Estimates, from a fitted model

For each compound: ML-estimated band gap [eV]; ML-estimated atomic volume Ω [Å^3]; ML-estimated highest phonon frequency [THz]; ML-estimated formation energy [eV atom⁻¹]; ML-estimated static dielectric constant
Mg2BiSbO6 (space group P2_1/c): 3.22, 12.2, 22, -2.13, 19
InGaS2.95Se0.05: 2.74, 23, 12, -0.87, 10
Ti0.9Ta0.1O2: 3.30, 10.8, 26, -3.26, 61
Li4.3Co0.7WO6: 2.55, 9.0, 24, -2.23, 14
CuGeN2 (space group Cmce): 1.50, 11.3, 24, 0.11, 13
Li0.5GePb1.75S3.68O0.32: 2.13, 24, 18, -0.66, 32
Er3TiCd3Sb3O5: 0.80, 18.5, 15, -2.02, 29
Ni0.95Ru0.05P2: 0.59, 14.1, 14, -0.44, 22
KGdO2: 5.28, 16.7, 13, -3.00, 13
PFe(YO3)2: 2.34, 12.0, 27, -3.09, 13
CsSrCO3F (space group P-6m2): 6.36, 17.7, 44, -2.64, 11
NaAlS2: 4.34, 22, 14, -1.47, 8
Bi2B(PO4)3 (space group P6_3/m): 4.54, 12.7, 39, -2.22, 16
Y0.15La1.85SeO2: 3.61, 20, 13, -3.52, 16
Na0.98K0.02SrAs: 1.29, 27, 6.0, -1.00, 15
Gd(EuS2)3: 1.46, 23, 9.5, -2.22, 16
Al5Ge(PbS3)4: 2.44, 24, 16, -0.95, 23
Fe0.1564Co0.0136ZrSe2: 0.46, 24, 7.7, -1.42, 29
CaTi4Cu3S12: 0.35, 18.2, 12, -1.24, 43
Fe0.4Li4.6O6Te: 3.04, 9.2, 21, -1.98, 11
Co2Ni0.75Cu0.25O4: 1.11, 9.6, 20, -1.29, 12
Eu3Sn1.13Bi1.87S8 (space group Pnma): 1.20, 25, 9.7, -1.31, 23
Ga1.09Cu0.5S2.91: 2.02, 21, 13, -0.61, 10
GeO8Sn6: 2.21, 18.3, 22, -1.50, 13
TbTiCoFeO6: 1.46, 11.0, 22, -2.67, 24
ScBr2.55I0.45: 3.49, 32, 8.5, -1.89, 7.4
Ga0.91In0.09P: 2.24, 21, 11, -0.50, 11
HfInBrN2: 2.36, 17.5, 21, -1.15, 20
Dy2TiSe5 (space group Cmcm): 0.51, 22, 7.9, -1.74, 28
NaAs3F10: 5.85, 15.5, 20, -2.32, 7.1
La8Sb1.96In0.04S15: 2.21, 25, 10, -2.01, 22
Ba3Nd2(AsSe4)4: 1.61, 29, 8.9, -1.07, 14